Machine-learning estimates, not calculations

{"compound": "monoclinic HfO2", "space_group": "P21/c", "system": "N on O's site next to a vacancy of O", "method": "surrogate hybrid DFT (HSE06)", "remark": "shallow levels aren't counted", "transition level above valence band (-1/-2) [eV]": 5.57}